Values estimated by a neural network for materials that may not exist

Calculations on the Mo/GaP (001) interface with ML-r2SCAN meta-GGA yield an interface energy of 1.10 J/m².